Estimates from a network trained on simulations for real and hypothetical materials (not first-principles results):

We ran ML-r²SCAN+U on Na14SrMg7Cr8Cu2O32 (space group P-1) and found that its ΔEf is -2.2 eV per atom.
When Ca8P2N3 (space group C2/m, No. 12) is calculated with ML-r2SCAN, the predicted E_gap is 0.0 eV.
We ran ML-r2SCAN on Ce2Rh3Al9(001) surface (space group Cmcm, No. 63) and found that its surface energy γ is 1.7 J m⁻².
We ran ML-r²SCAN+rVV10 with HSE06 band edges on P21/m V2O5(001) on P4/nmm BaHfN2(001), fit 2 and found that its valence band offset Ev(V2O5) − Ev(BaHfN2) is -2.0 eV.
We ran an ML model of a learned potential on glassy GeAsTe (atomic ratio Ge:As:Te = 14:22:64) and found that its density is 5.3 g cm⁻³.
When Pt(100) (Fm-3m) deposited on SrWO4(001) (I4_1/a) is calculated with ML-r²SCAN+rVV10 (remark: this method failed a lab check), the work of separation is 0.8 J m⁻².
We ran ML-r2SCAN on La3ZnIn18Ag14Au4 (space group R-3, No. 148) and found that its plasma energy ħω_p is 3.7 eV.
When the PbTiO3/KTa0.5Nb0.5O3 heterojunction on a (001) SrSnO3 substrate is calculated with an ML model of a dielectric-dependent hybrid with spin–orbit coupling (remark: this method failed a lab check), the conduction band offset Ec(KTa0.5Nb0.5O3) − Ec(PbTiO3) is -0.1 eV.
We ran ML-r²SCAN+rVV10 on amorphous Ta39Fe33K28 oxide (remark: a learned potential made the glass) and found that its density is 5.8 g cm⁻³.
We ran ML-HSE06 with spin–orbit coupling on AlSb/In0.0625Al0.9375As0.5625Sb0.4375 on GaSb(001) (remark: this method failed a lab check) and found that its conduction band offset Ec(In0.0625Al0.9375As0.5625Sb0.4375) − Ec(AlSb) is -0.3 eV.
We ran ML-r2SCAN on amorphous SiO2/HfO2 with a mixed-oxide dipole layer (50% Sc, 50% W) (remark: a learned potential made the glass; this method failed a lab check; the HfO2 is largely crystalline) and found that its ΔVT is -0.14 V.
We ran ML-r²SCAN+rVV10 on CuHgCdTe3 (space group C2/m, No. 12) (remark: without LO-TO splitting) and found that its highest phonon wavenumber at q = 0 (without LO–TO splitting) is 198 cm⁻¹.
When Zr3GeO8 (space group P-4m2) is calculated with an ML model of a calculation of effective masses (r²SCAN on HSE06's structure, without spin-orbit coupling), the average effective mass of holes is 2.9 mₑ.
When Ta3C2 (space group R-3m) is calculated with ML-r2SCAN, the intrinsic resistivity at 300 K is 13 uOhm cm.
We ran ML-r²SCAN+rVV10 on Fe3SbP2 (space group Pnma, No. 62) and found that its ΔEf is -0.2 eV per atom.
We ran ML-r²SCAN+rVV10 on TaNb(PO4)3 (space group R3c, No. 161) and found that its shear modulus is 38 GPa.
When H vacancy in AgC3N2H6Se (space group P-1) is calculated with ML-HSE06 (remark: further charges may be stable), the charge-state transition level (0/+) referenced to the VBM is 1.9 eV.
When Ti4Si3Al2 (space group C2/m, No. 12) is calculated with ML-r2SCAN, the plasma energy ħω_p is 2.7 eV.
We ran an ML model of a dielectric-dependent hybrid with spin–orbit coupling on the NaSbO3/PbSnO3 heterojunction on a (001) LaScO3 substrate (remark: this method failed a lab check) and found that its valence band offset Ev(NaSbO3) − Ev(PbSnO3) is -1.0 eV.
We ran ML-r²SCAN with HSE06 band edges on Li_Mn in MnZn3S4 (space group P-43m, No. 215) (under the most favorable growth conditions for the defect) (remark: further charges may be stable) and found that its formation energy with the Fermi level at midgap is -0.1 eV.
We ran ML-r2SCAN on Bi in W at 450 K and found that its grain boundary segregation free energy is -2.3 eV.
When ZrSe2I2 (space group C2/m) is calculated with ML-HSE06, the predicted E_gap is 1.8 eV.
We ran ML-r²SCAN+rVV10 with HSE06 band edges on KMgF3(100) (Pm-3m)/SrSi6N8(010) (Imm2) and found that its valence band offset Ev(KMgF3) − Ev(SrSi6N8) is -4.3 eV.
When single-layer WSSe (S side down) supported on Nb2CS2 is calculated with ML-r²SCAN+rVV10 with HSE06 band edges (remark: this method failed a lab check), the φBn is 1.5 eV.